Rough figures, taken from calculations and perturbed at random

## silicon, nearest-neighbor pair of a V_Si vacancy and a boron atom occupying a silicon site
approximate HSE06 results
binding energy for all-neutral constituents: 1.01 eV

## polar orthorhombic HfO2, N_O-Y_Hf pair
approximate HSE06 results
stabilization energy of the pair in N_O(+3) + Y_Hf(-1) → N_O–Y_Hf(+2): 0.5 eV

## wurtzite ZnO, N_O-V_O pair
approximate HSE06 results
binding energy with pair and constituents neutral: 1 eV

## monoclinic ZrO2 (P21/c), Nb on the Zr sublattice in the first coordination shell of substitutional Hf on the Zr site
approximate HSE06 results
binding energy (positive if they attract) (Hf_Zr(0) + Nb_Zr(+1) → Hf_Zr–Nb_Zr(+1)): -0.04 eV